# Estimates from a network trained on simulations for possibly hypothetical materials (not simulated directly)

crystal & space group & method & remark & result \\
\hline
monoclinic CdTi₉YTe₄ & No. 14 & ML-DFT-r2SCAN & - & rigidity modulus 43.7 GPa \\
ZrCu₅ contact to Ge(111) & - & ML-r²SCAN with HSE06 band edges & this method failed a lab check & n-type barrier height 0.41 eV \\